According to ML-HSE06, monoclinic CdSe3O9 (C2, no. 5) has a predicted least direct gap of 4.72 eV.

At the ML-HSE06 level, monoclinic CaSi2O4N4H6 (P21, no. 4) shows a predicted least direct gap of 5.99 eV.

According to ML-r2SCAN, rhombohedral Ba3B4H12O3 (R3m, no. 160) has a predicted least direct gap of 5.23 eV.

At the ML-HSE06 level, orthorhombic UK2F8 (Imm2, no. 44) shows a predicted least direct gap of 4.54 eV.

According to ML-HSE06, tetragonal RhRb2F5 (P4/mmm, no. 123) has a predicted least direct gap of 3.35 eV.

At the ML-r2SCAN+rVV10 level, monoclinic C5H11Te3O (P21/c, no. 14) shows a predicted least direct gap of 1.44 eV.

At the ML-r2SCAN+U level, MnGa2MoO8 (Cmmm) shows a predicted least direct gap of 1.14 eV.

According to ML-r2SCAN, NbSb7O20 (Cc) has a predicted least direct gap of 2.06 eV.

According to ML-HSE06, monoclinic cadmium hydroxyfluoride (C2/m, no. 12) has a predicted least direct gap of 3.94 eV.

At the ML-HSE06 level, monoclinic La2CeNa3O6 (C2/m, no. 12) shows a predicted least direct gap of 2.84 eV.

According to ML-r2SCAN+rVV10, tetragonal LaRbSe4 (P4/nbm, no. 125) has a predicted least direct gap of 1.66 eV.

According to ML-r2SCAN+rVV10, rhombohedral PaTlCl6 (R-3, no. 148) has a predicted least direct gap of 2.55 eV.